ML-r²SCAN with HSE06 band edges predicts that an YPt2/AlN (10-10) Schottky contact (remark: this method failed a lab check) has an n-type barrier height of 3.10 eV.
ML-r2SCAN gives crystalline AgCd/amorphous SiO2 (remark: a learned potential made the glass) an unrelaxed work of separation of 0.06 J/m^2.
ML-r2SCAN predicts that a-(SnO2)0.461(ZnO)0.416(Al2O3)0.124 (remark: a learned potential made the glass) has an εs of 13.2.
ML-r²SCAN with HSE06 band edges gives a Mo3Ga/ZnS (001) Schottky contact (remark: this method failed a lab check) an n-type barrier height of 1.29 eV.
ML-r2SCAN gives cubic Be3HgTe4 (P-43m) a r2SCAN-BTE orientationally averaged lattice thermal conductivity at 300 K in the isotopically pure limit of 6.5 W/(m K).
ML-r2SCAN predicts that triclinic GaInZn4Li2Se8 (P-1) has an estimated E_gap of 1.94 eV.
ML-G0W0 with spin-orbit coupling predicts that Rb6Sc3Sb3As2Se15 (R-3m) has an estimated E_gap of 1.62 eV.
ML-r²SCAN with HSE06 band edges predicts that a C-for-P substitution (C_P) in triclinic RuP3 (P-1) (remark: further charges may be stable) has a (−/0) acceptor level above the valence band of 0.44 eV.